triclinic LaEr3Te4O14 in No. 2 / ML-r²SCAN+U / hole mass 2.92 m_e
Pd (111) coating on rutile-structured TiO2 (110) / ML-r²SCAN+rVV10 with HSE06 band edges / electron barrier 0.70 eV
orthorhombic AgAlTeS in No. 24, (011)-oriented surface, from the bulk band edges / ML-r²SCAN+rVV10 / ionization potential 5.73 eV
Ta (110) coating on TiN (001) / ML-r²SCAN+rVV10 (remark: this method failed a lab check) / work of separation 2.97 J/m²